Values estimated by a neural network (not calculations)

Crystal, Method, Remark, Electron barrier height [eV]
amorphous Sm0.7Si0.3O1.65 on GaN, ML-r2SCAN with hybrid band edges, a learned potential made the glass; this method failed a lab check; 4f levels left out, 2.14
amorphous Tb₀.₇Zr₀.₃O₁.₆₅/4H-SiC interface, ML-r2SCAN with hybrid band edges, a learned potential made the glass; this method failed a lab check; 4f levels left out, 0.10
amorphous Zr0.8B0.2O1.63N0.18 on GaN, ML-r2SCAN with hybrid band edges, a learned potential made the glass; this method failed a lab check, 1.37
amorphous Si₂B₂O₇/GaN interface, ML-r2SCAN with hybrid band edges, a learned potential made the glass; this method failed a lab check, 4.44
amorphous HfₓSi₁₋ₓO₂ (x = 0.8)/InAlAs₂ interface, ML-r2SCAN with hybrid band edges, a learned potential made the glass; this method failed a lab check, 2.08
amorphous Zn0.9Tb0.1O1.05 on Si, ML-r2SCAN with hybrid band edges, a learned potential made the glass; this method failed a lab check; 4f levels left out, -0.71
amorphous Nb₂O₅/Ge interface, ML-r2SCAN with hybrid band edges, a learned potential made the glass; this method failed a lab check, 1.01
amorphous B₀.₈Tb₀.₂O₁.₅/GaN interface, ML-r2SCAN with hybrid band edges, a learned potential made the glass; this method failed a lab check; 4f levels left out, 3.78
amorphous Hf₀.₉Zn₀.₁O₁.₆₃N₀.₁₈/1L-MoS₂ interface, ML-r2SCAN with hybrid band edges, a learned potential made the glass; this method failed a lab check, 2.25
amorphous Al₀.₉Nd₀.₁O₁.₂₉N₀.₁₄/SiGe interface, ML-r2SCAN with hybrid band edges, a learned potential made the glass; this method failed a lab check; 4f levels left out, 2.04
amorphous Ho₀.₇Al₀.₃O₁.₅/1L-WS₂ interface, ML-r2SCAN with hybrid band edges, a learned potential made the glass; this method failed a lab check; 4f levels left out, 2.93
amorphous Zn₀.₆Nd₀.₄O₀.₇₃N₀.₃₁/InGaSb₂ interface, ML-r2SCAN with hybrid band edges, a learned potential made the glass; this method failed a lab check; 4f levels left out, 1.36
amorphous Lu0.7N0.3O1.8 on GaN, ML-r2SCAN with hybrid band edges, a learned potential made the glass; this method failed a lab check, 1.51
amorphous Tb₂O₃/1L-MoS₂ interface, ML-r2SCAN with hybrid band edges, a learned potential made the glass; this method failed a lab check; 4f levels left out, 3.25
amorphous BO₁.₂₉N₀.₁₄/1L-MoS₂ interface, ML-r2SCAN with hybrid band edges, a learned potential made the glass; this method failed a lab check, 3.47
amorphous Ba₀.₈Ti₀.₂O₁.₂/GaN interface, ML-r2SCAN with hybrid band edges, a learned potential made the glass; this method failed a lab check, 1.22
amorphous Si₂Sm₂O₇/1L-MoSe₂ interface, ML-r2SCAN with hybrid band edges, a learned potential made the glass; this method failed a lab check; 4f levels left out, 2.59
amorphous BaSiO3 on GaAs, ML-r2SCAN with hybrid band edges, a learned potential made the glass; this method failed a lab check, 2.37
amorphous In₀.₈Mg₀.₂O₁.₄/4H-SiC interface, ML-r2SCAN with hybrid band edges, a learned potential made the glass; this method failed a lab check, -1.85
amorphous Ca₀.₈Ga₀.₂O₁.₁/1L-MoSe₂ interface, ML-r2SCAN with hybrid band edges, a learned potential made the glass; this method failed a lab check, 2.62
amorphous La0.9Y0.1O1.5 on SiGe, "ML-r2SCAN with hybrid band edges, after melting in r2SCAN", this method failed a lab check, 2.15
amorphous Ti₀.₉V₀.₁O₂.₀₅/GaN interface, ML-r2SCAN with hybrid band edges, a learned potential made the glass; this method failed a lab check, 0.57
amorphous Si0.6Ti0.4O1.71N0.19 on monolayer MoS2, ML-r2SCAN with hybrid band edges, a learned potential made the glass; this method failed a lab check, 1.29
amorphous Be₀.₉In₀.₁O₁.₀₅/1L-MoSe₂ interface, ML-r2SCAN with hybrid band edges, a learned potential made the glass; this method failed a lab check, 2.15